Estimated by a model fitted to DFT

[ML-predicted r2SCAN+rVV10] Sb(0001)/BaF2(110) (fluorite type) stack (remark: this method failed a lab check: a work of adhesion's change between two substrates): work of separation = 0.2 J/m²
[ML-predicted r2SCAN+rVV10] NiGe(101)/NbRu(111) junction: work of separation = 4 J/m²
[ML-predicted r2SCAN+rVV10] WS2(0001)/Cr2O3(01-12) junction: work of separation = 0.4 J/m²
[ML-predicted r2SCAN+rVV10] Nb5Te4(100)/AcH2(111) junction: work of separation = 0.6 J/m²